Machine-learning estimates, not calculations

* zinc germanium arsenide (110) (I4̄2d) with a cadmium tin phosphide (110) (I4̄2d) overlayer: surrogate r²SCAN+rVV10 work of separation 1.64 J/m²
* Cmcm YGe(010) on C2/m BaBiO3(10-1): surrogate r²SCAN+rVV10 (remark: this method failed a lab check: work of separation) work of separation 3.32 J/m²